Surrogate-model predictions

Calculations on the Cu–Nb complex (Cu_{i}–Nb_{Hf}) in ferroelectric orthorhombic hafnium oxide with estimated HSE06 yield a binding energy (energy released on pairing) for EF at midgap of 0.19 eV.

With ML-HSE06, we obtain for the Y–Lu complex (YGa–LuGa) in β-gallium oxide (#12) a binding energy (energy released on pairing) for neutral defects of 0.01 eV.

Calculations on the Y–S complex (YSi–SSi) in 3C-silicon carbide (#216) with ML-HSE06 yield a binding energy (energy released on pairing) for (S_{Si}-Y_{Si})^0 formed from S_{Si}^+ + Y_{Si}^- of 0.88 eV.

With surrogate r²SCAN, we obtain for the P–vacancy pair moving on the W sublattice in tungsten a migration barrier of 2.01 eV.

With ML-HSE06, we obtain for Y on Ge's site next to interstitial F in alpha-quartz GeO2 (P3121) (remark: shallow levels aren't counted) a double donor level (2+/+) above Ev of 0.49 eV.

Calculations on an interstitial vanadium atom paired with an interstitial H atom in α-alumina with surrogate HSE06 yield a binding energy (energy released on pairing) for (H_{i}-vanadium_{i})^3+ formed from H_{i}^+ + vanadium_{i}^2+ of -0.56 eV.

Calculations on the Sb–Ba complex (SbZr–BaZr) in monoclinic zirconia (#14) with estimated HSE06 yield a binding energy (energy released on pairing) for (Ba_{Zr}-Sb_{Zr})^3- formed from Ba_{Zr}^2- + Sb_{Zr}^- of -0.08 eV.

With ML-HSE06, we obtain for Na on Cu's site next to Sn on Cu's site in Cu2O (Pn-3m) (remark: shallow levels aren't counted) an acceptor ionization energy (0/-) of 1.89 eV.

Calculations on Be on Y's site next to interstitial O in cubic Y2O3 (Ia-3) with ML-estimated HSE06 (remark: shallow levels aren't counted) yield a donor level (+/0) above Ev of 1.36 eV.

Calculations on the C–S complex (C_{i}–S_{N}) in β-silicon nitride with ML-HSE06 yield a binding energy (energy released on pairing) for (S_{N}-C_{i})^3+ formed from S_{N}^+ + C_{i}^2+ of -1.34 eV.

With estimated r²SCAN, we obtain for migration of the Br interstitial in wurtzite beryllium oxide (+3 charge state) a migration barrier of 2.65 eV.

Calculations on the Na–Cd complex (NaGa–CdGa) in gallium phosphide with ML-estimated HSE06 (remark: shallow levels aren't counted) yield a double acceptor level (-/2-) above Ev of 0.58 eV.

With estimated HSE06, we obtain for interstitial F next to interstitial Fe in diamond cubic Si (Fd-3m) a binding energy (energy released on pairing) for (F_{i}-Fe_{i})^+ formed from F_{i}^+ + Fe_{i}^0 of 0.45 eV.

Calculations on the Fe–C complex (FeGa–CAs) in gallium arsenide with ML-HSE06 (remark: shallow levels aren't counted) yield a double acceptor level (-/2-) above Ev of 0.93 eV.

Calculations on the Zr–Si complex (ZrZn–SiZn) in zinc selenide with ML-estimated HSE06 yield a binding energy (energy released on pairing) for EF at the VBM of -1.29 eV.

With ML-predicted HSE06, we obtain for the Y–As complex (YGa–AsN) in gallium nitride a binding energy (energy released on pairing) for neutral defects of -0.37 eV.